These calculated values have been blurred a little, so none is exact

At the approximate HSE06 level, P on Si's site next to Sn on Si's site in alpha-quartz SiO2 (P3221) shows a (0/+1) thermodynamic transition level above the valence band edge of 4.53 eV.
At the approximate HSE06 level, a Cu-for-Ga substitution paired with a Zn-for-Ga substitution (CuGa–ZnGa) in zinc-blende gallium arsenide shows a (−2/−1) thermodynamic transition level above the valence band edge of 0.35 eV.
According to approximate HSE06, a single vacancy paired with a Li interstitial (V_{Si}–Li_{i}) in diamond cubic silicon (remark: the atom fills the vacancy) has a (−2/−1) thermodynamic transition level above the valence band edge of 1.07 eV.
At the approximate HSE06 level, Al on Sn's site next to Zn on Sn's site in rutile SnO2 (P42/mnm) shows a (−3/−2) thermodynamic transition level above the valence band edge of 1.93 eV.
According to approximate HSE06, a C-for-Ga substitution paired with a Li-for-Ga substitution (CGa–LiGa) in wurtzite gallium nitride (P6_3mc, No. 186) has a (−1/0) thermodynamic transition level above the valence band edge of 1.58 eV.
According to approximate HSE06, a Mg-for-Hf substitution paired with a S-for-O substitution (MgHf–SO) in baddeleyite-type hafnium oxide (remark: Mg_Hf–S_O(+6) may not be converged; Mg_Hf–S_O(+4) may not be converged) has a (+4/+6) thermodynamic transition level above the valence band edge of 1.32 eV.
According to approximate HSE06, a B-for-Si substitution paired with O on the N site (BSi–ON) in Si2N2O (disilicon dinitride oxide) (Cmc2_1, No. 36) has a (0/+1) thermodynamic transition level above the valence band edge of 0.32 eV.
At the approximate HSE06 level, C on Si's site next to interstitial H in 4H-SiC (P63mc) shows a (−1/0) thermodynamic transition level above the valence band edge of 2.95 eV.
At the approximate HSE06 level, a C-for-O substitution paired with an O-site vacancy (CO–VO) in monoclinic gallium oxide (remark: the host may rearrange around C_O–v_O(+4)) shows a (+2/+4) thermodynamic transition level above the valence band edge of 1.62 eV.
At the approximate HSE06 level, a Zn-for-Ga substitution paired with a Ga-site vacancy (ZnGa–VGa) in zinc-blende gallium phosphide (F-43m, No. 216) (remark: the host may rearrange around Zn_Ga–v_Ga(-2); Zn_Ga–v_Ga can rearrange into a lower defect) shows a (−3/−2) thermodynamic transition level above the valence band edge of 1.01 eV.
At the approximate HSE06 level, an O-site vacancy (VO) in α-alumina shows a (+1/+2) thermodynamic transition level above the valence band edge of 3.67 eV.
At the approximate HSE06 level, Cl on O's site next to Zn on Cu's site in Cu2O (Pn-3m) (remark: the host may rearrange around Cl_O–Zn_Cu(-1)) shows a (−1/0) thermodynamic transition level above the valence band edge of 1.75 eV.
At the approximate HSE06 level, a Mo-for-In substitution paired with a F interstitial (Mo_{In}–F_{i}) in bixbyite indium oxide (Ia-3, No. 206) (remark: Mo_In–F_i(+2) is lower with its parts further apart) shows a (+1/+2) thermodynamic transition level above the valence band edge of 1.6 eV.
At the approximate HSE06 level, an Al-for-La substitution paired with a Ge-for-La substitution (AlLa–GeLa) in hexagonal lanthanum oxide (P-3m1, No. 164) shows a (−3/−1) thermodynamic transition level above the valence band edge of 4.53 eV.
At the approximate HSE06 level, Mg on Si's site next to Ti on Si's site in β-Si3N4 (P63/m) shows a (−2/−1) thermodynamic transition level above the valence band edge of 1.28 eV.
At the approximate HSE06 level, a Sc-for-Zr substitution paired with a Sc-for-Zr substitution (ScZr–ScZr) in monoclinic zirconia shows a (−2/0) thermodynamic transition level above the valence band edge of 1.28 eV.